Learned estimates of DFT results for materials that may not exist (not simulated directly)

Crystal  Symmetry  Functional  Optical anisotropy Δn (589 nm)
Ti2Nb2SbAsSe12  Cc  ML-r2SCAN shifted to the HSE06 gap  0.71